Estimates for ideal, clean interfaces

Q: What does ML-estimated r2SCAN+rVV10 give for cesium auride (110) on a boron subphosphide (10-11) substrate?
A: The work of separation W_sep is 1.21 J/m².

Q: What does ML-estimated r2SCAN+rVV10 give for P63/mmc Hf2S(0001) on P21/m HfTe3(001)?
A: The work of separation W_sep is 2.41 J/m².

Task: estimate the ML-estimated r2SCAN+rVV10 result for PdGa(110) on a sodium selenide (110) substrate (remark: this method failed a lab check: work of separation).
Answer: work of separation W_sep 0.99 J/m²

Task: estimate the ML-estimated r2SCAN+rVV10 result for cubic zirconia(110) on a barium magnesium fluoride (010) substrate.
Answer: work of separation W_sep 0.91 J/m²

Task: estimate the ML-estimated r2SCAN+rVV10 result for nickel(II) sulfide (11-20) on a HfRu(110) substrate.
Answer: work of separation W_sep 3.05 J/m²

Q: What does ML-estimated r2SCAN+rVV10 give for P4/nmm InBi(001) on C2/m Lu2Si2O7(010) (remark: this method failed a lab check: work of separation)?
A: The work of separation W_sep is 0.52 J/m².

Q: What does ML-estimated r2SCAN+rVV10 give for ThIr5(0001) on a scandium dodecaboride (111) substrate?
A: The work of separation W_sep is 6.47 J/m².

Q: What does ML-estimated r2SCAN+rVV10 give for tetragonal yttrium disilicide (001) on a potassium tetrafluoroaluminate (001) substrate (remark: this method failed a lab check: work of separation)?
A: The work of separation W_sep is 0.2 J/m².

Task: estimate the ML-estimated r2SCAN+rVV10 result for PtSn2(111) on a body-centered cubic tungsten(110) substrate.
Answer: work of separation W_sep 2.47 J/m²

Task: estimate the ML-estimated r2SCAN+rVV10 result for the platinum(111)/yttrium phosphate (100) interface (remark: this method failed a lab check: a work of adhesion's change between two substrates).
Answer: work of separation W_sep 0.85 J/m²

Q: What does ML-estimated r2SCAN+rVV10 give for LaPb3(100) on a boron arsenide (100) substrate (remark: this method failed a lab check: work of separation)?
A: The work of separation W_sep is 1.91 J/m².

Q: What does ML-estimated r2SCAN+rVV10 give for P-3m1 Nd2O2S(0001) on F-43m ZnS(110)?
A: The work of separation W_sep is 0.65 J/m².

Q: What does ML-estimated r2SCAN+rVV10 give for Rh(001) on RuB2(110) (ruthenium diboride structure) (remark: this method has passed no lab check, and failed one on pairs that react)?
A: The work of separation W_sep is 4.97 J/m².

Q: What does ML-estimated r2SCAN+rVV10 give for barium zirconate (100) on a chromium disilicide (10-10) substrate?
A: The work of separation W_sep is 2.02 J/m².

Task: estimate the ML-estimated r2SCAN+rVV10 result for YAg(110) on a 4H silicon carbide (11-20) substrate (remark: this method failed a lab check: work of separation).
Answer: work of separation W_sep 2.65 J/m²

Task: estimate the ML-estimated r2SCAN+rVV10 result for the zirconium(0001)/yttrium fluoride (001) interface (remark: this method failed a lab check: a work of adhesion's change between two substrates).
Answer: work of separation W_sep 1.37 J/m²

Q: What does ML-estimated r2SCAN+rVV10 give for Ccce AuSn4(110) on Fd-3m Ge(110) (remark: this method failed a lab check: work of separation)?
A: The work of separation W_sep is 1.43 J/m².

Q: What does ML-estimated r2SCAN+rVV10 give for HoHg(100) on a t-ZrO2(100) substrate (remark: this method failed a lab check: work of separation)?
A: The work of separation W_sep is 2.09 J/m².

Q: What does ML-estimated r2SCAN+rVV10 give for barium telluride (100) on a magnesium iodide (0001) substrate?
A: The work of separation W_sep is 0.21 J/m².

Q: What does ML-estimated r2SCAN+rVV10 give for Pm-3n W(110) on Pnma P2O5(100) (remark: this method failed a lab check: work of separation)?
A: The work of separation W_sep is 2.22 J/m².

Q: What does ML-estimated r2SCAN+rVV10 give for niobium arsenide (001) on a rubidium hexachloroplatinate (111) substrate (remark: this method failed a lab check: work of separation)?
A: The work of separation W_sep is 1.61 J/m².

Q: What does ML-estimated r2SCAN+rVV10 give for rhenium(0001) on a copper indium telluride (110) substrate (remark: this method failed a lab check: work of separation)?
A: The work of separation W_sep is 2.06 J/m².

Task: estimate the ML-estimated r2SCAN+rVV10 result for Pt3Si(110) on a triclinic HZO(110) [baddeleyite (110)] substrate (remark: this method failed a lab check: work of separation).
Answer: work of separation W_sep 1.74 J/m²

Q: What does ML-estimated r2SCAN+rVV10 give for Al(001) on V2O5(001) (shcherbinaite structure) (remark: this method failed a lab check: a work of adhesion's change between two substrates)?
A: The work of separation W_sep is 2.21 J/m².